formula; space group; case; theory; remark; result
amorphous Al95K5 oxide; -; -; ML-r²SCAN+rVV10; a learned potential made the glass; formation energy -3.2 eV/atom
N-ended Ta2N (−12−11)/Co (0001) interface; -; -; ML-r²SCAN+rVV10; this method failed a lab check; work of separation 3.7 J/m²
amorphous Si30Te53S17; -; -; ML-r²SCAN+rVV10; a learned potential made the glass; formation energy -0.1 eV/atom
C21H16O; P-1, triclinic; -; ML-DFT (r2SCAN); without LO-TO splitting; top optical phonon 3210 cm-1
La2Nd2Cu5Ag5Se10(112) slab; P-4m2, tetragonal; -; ML-RPBE; -; adsorption energy of H by RPBE 0.3 eV
Y4Al2Zn3B9(0001) slab; P6/mmm, hexagonal; -; ML-DFT (r2SCAN); -; work function 4.3 eV
Bi2CaO4; P4/ncc, tetragonal; calcium diffusion via vacancies, ion charge: 2, path: the easiest; ML-r²SCAN on a learned potential's paths; -; migration barrier 1.4 eV
Si3Ag2HgSe6; I-4, tetragonal; -; ML-DFT (r2SCAN); without LO-TO splitting; top optical phonon 464 cm-1
La2PtPb3Br8Cl6; P21/c, monoclinic; -; ML-r²SCAN+rVV10; -; energy of formation -1.6 eV/atom
ZnCdSe (31.25% Zn)/InP interface on InP(001); -; -; ML-HSE06 with spin–orbit coupling; this method failed a lab check; electron barrier from the first layer into the second 0.2 eV
NaGaCl2F2; P1, triclinic; -; ML-r²SCAN and HSE06; -; static permittivity 5.4
Cu2TaO4Cl; P-1, triclinic; -; ML-r²SCAN+U; -; mean electron mass 7 m_e